intermetallic HfZrRuRh in No. 216 / ML-r2SCAN / plasma frequency 5.39 eV
intermetallic Ca4Pt3Cd in No. 123 / ML-r2SCAN / plasma frequency 4.63 eV
ytterbium lithium silicide (YbLi2Si2) in No. 6 / ML-r2SCAN / plasma frequency 2.28 eV
PrPdSn in Pnma / ML-r2SCAN / plasma frequency 3.21 eV
intermetallic Y12Zr3In2 in No. 139 / ML-r2SCAN / plasma frequency 1.62 eV
intermetallic Ag3Sn in No. 44 / ML-r2SCAN / plasma frequency 7.05 eV
NpCr3Se6 in R-3 / ML-r2SCAN / plasma frequency 0.75 eV
intermetallic YMnZr2 in No. 11 / ML-r2SCAN / plasma frequency 1.91 eV